Machine-learning estimates, not calculations

1. SrCl2(110) (Fm-3m) with a Ni2Ge(100) (Pnma) overlayer: ML-estimated r²SCAN+rVV10 (remark: this method failed a lab check: work of separation) work of separation 0.6 J/m²
2. Im-3m Mo(100) on Fm-3m NaF(100): ML-estimated r²SCAN+rVV10 (remark: this method failed a lab check: work of separation) work of separation 1.4 J/m²
3. InGaAs2(001) (P-4m2) [zincblende (100)] with an InP(100) (F-43m) overlayer: ML-estimated r²SCAN+rVV10 work of separation 1.8 J/m²
4. PtS(112) (P4_2/mmc) with a CdAs2(100) (I4_122) overlayer: ML-estimated r²SCAN+rVV10 work of separation 1.7 J/m²
5. InSbS3(001) (Pnma) with a MgB2(10-11) (P6/mmm) overlayer: ML-estimated r²SCAN+rVV10 (remark: this method failed a lab check: work of separation) work of separation 1.2 J/m²
6. BeO(11-20) (P6_3mc) with an Ir(111) (Fm-3m) overlayer: ML-estimated r²SCAN+rVV10 (remark: this method failed a lab check: work of separation) work of separation 0.9 J/m²
7. Zr2InN(10-10) (P6_3/mmc) with a NiTe2(0001) (P-3m1) overlayer: ML-estimated r²SCAN+rVV10 work of separation 1.3 J/m²
8. Ir(100) (Fm-3m) with a NbN(10-10) (P-6m2) overlayer: ML-estimated r²SCAN+rVV10 work of separation 3.2 J/m²
9. Li(110) coating on C(110) (diamond structure): ML-estimated r²SCAN+rVV10 (remark: this method failed its lab check) work of separation 2.5 J/m²
10. BaZrO3(100) (Pm-3m) with a ScF3(110) (Pm-3m) overlayer: ML-estimated r²SCAN+rVV10 work of separation 0.7 J/m²
11. Pm-3m TiRe(111) on R3m GeTe(11-20): ML-estimated r²SCAN+rVV10 (remark: this method failed a lab check: work of separation) work of separation 3.3 J/m²
12. Ti5Te4(110) (I4/m) with an YPd3(100) (Pm-3m) overlayer: ML-estimated r²SCAN+rVV10 work of separation 2 J/m²
13. Ca3BN3(110) (P4/mmm) with a SrCaSn(001) (Pnma) overlayer: ML-estimated r²SCAN+rVV10 work of separation 1.2 J/m²
14. CoSi2(111) (Fm-3m) with a Tc(0001) (P6_3/mmc) overlayer: ML-estimated r²SCAN+rVV10 work of separation 4.2 J/m²
15. Ba4As2O(001) (I4/mmm) with an Au(110) (Fm-3m) overlayer: ML-estimated r²SCAN+rVV10 (remark: this method failed a lab check: work of separation) work of separation 1.7 J/m²
16. TiAl(101) (P4/mmm) with a NbC(100) (Fm-3m) overlayer: ML-estimated r²SCAN+rVV10 work of separation 2.8 J/m²
17. I4/mcm CuAl2(101) on Pnma Sr2Sn(001): ML-estimated r²SCAN+rVV10 (remark: this method failed a lab check: work of separation) work of separation 1.6 J/m²
18. CaGe2O5(100) (P-1) with a RuO2(100) (P4_2/mnm) overlayer: ML-estimated r²SCAN+rVV10 (remark: this method failed a lab check: work of separation) work of separation 1.2 J/m²
19. CoGe(110) (C2/m) with a Ni2B(110) (I4/mcm) overlayer: ML-estimated r²SCAN+rVV10 work of separation 3.6 J/m²
20. P4/mbm Hf3Ge2(100) on P42/nmc ZrO2(100): ML-estimated r²SCAN+rVV10 (remark: this method failed a lab check: work of separation) work of separation 2 J/m²
21. Hf(10-10) (P6_3/mmc) with a Nb3Se4(10-10) (P6_3/m) overlayer: ML-estimated r²SCAN+rVV10 work of separation 2 J/m²
22. Sn(110) (I4_1/amd) with an IrO2(110) (P4_2/mnm) overlayer: ML-estimated r²SCAN+rVV10 work of separation 2.2 J/m²
23. Ga2AsP(112) (P-4m2) [zincblende (110)] with a BaO2(001) (I4/mmm) overlayer: ML-estimated r²SCAN+rVV10 work of separation 0.5 J/m²
24. Fm-3m Pb(110) on Pnma TlAgTe(001): ML-estimated r²SCAN+rVV10 (remark: this method failed a lab check: work of separation) work of separation 0.8 J/m²